Learned estimates of DFT results for materials that may not exist (not calculations):

ML-r2SCAN gives the (010) surface of Fe5Co4Si [Cmmm, #65] a surface formation energy of 2.5 J/m2.